Calculated results with some random noise added

We ran approximate HSE on Sc on Ga's site next to interstitial F in wurtzite GaN [P63mc] (remark: Sc_Ga–F_i can rearrange into a lower defect; F_i can rearrange into a lower defect) and found that its pair binding energy (energy cost of separating the pair) for (Sc$_{\mathrm{Ga}}$–F$_{\mathrm{i}}$)$^{-}$ formed from Sc$_{\mathrm{Ga}}^{0}$ + F$_{\mathrm{i}}^{-}$ is 1.03 eV.
When the silicon-hydrogen pair (Si$_{\mathrm{Al}}$–H$_{\mathrm{i}}$) in θ-Al$_{2}$O$_{3}$ is calculated with approximate HSE, the pair binding energy (energy cost of separating the pair) for (Si$_{\mathrm{Al}}$–H$_{\mathrm{i}}$)$^{0}$ formed from Si$_{\mathrm{Al}}^{+}$ + H$_{\mathrm{i}}^{-}$ is 0.81 eV.
We ran approximate HSE on Al on Hf's site next to W on Hf's site in HfZrO4 [Pc] (an ordered alloy) and found that its pair binding energy (energy cost of separating the pair) for neutral defects is 3.03 eV.
When diffusion of interstitial fluorine in lanthanum aluminum oxide LaAlO$_{3}$ [R$\bar{3}$c] (rhombohedral, charge state +1) is calculated with approximate r²SCAN (remark: r2SCAN's barrier changed by +0.34 eV from the smaller supercell to the larger, so it may not be converged in the cell's size; At the highest saddle the closed shell isn't the lowest electronic state), the barrier to migration along the (0 0 1) plane is 2.82 eV.